Output of a DFT surrogate:

Calculations on P4/nmm WO3(001) on Fm-3m Cs2TeBr6(100) with ML-r2SCAN+rVV10 with HSE06 band edges yield a valence offset (film less substrate) of -2.1 eV. With ML-GGA-PBEsol, we obtain for Rh3NiSc2 [R-3m] a shear modulus of 75 GPa. With ML-r²SCAN, we obtain for Ag7Hf2Sr2 [Imma] a plasma frequency of 3.0 eV. With ML-r²SCAN, we obtain for the (201) surface of CrPd5Cu2 [Pbam] a work function of 4.8 eV. With ML-r²SCAN, we obtain for Na2Tm2UHgS7 [P-1] (remark: 4f levels left out) a predicted band gap of 0.7 eV. With ML-r²SCAN, we obtain for the (101) surface of CaGaAlS4 [P4/nbm] an ionization energy of 6.5 eV. With ML-HSE, we obtain for AuRbS2 [P4/mbm] a predicted band gap of 2.1 eV. Calculations on Ba5Bi4P5I2Br3 [C2/m] with ML-r2SCAN+rVV10 (remark: without LO-TO splitting) yield a highest zone-center phonon of 353 cm⁻¹. With ML-r²SCAN, we obtain for Ti22N29 [C2/m] a plasma frequency of 1.8 eV. Calculations on Sr3Li4Si2N6 [C2/m] with an ML model of an optimally tuned hybrid yield a predicted band gap of 3.9 eV. With ML-r²SCAN, we obtain for TiOs on AlN(000-1) an interface energy of 3.1 J/m². With ML-r²SCAN, we obtain for Os3RhTe8 [R-3] a predicted band gap of 0.0 eV.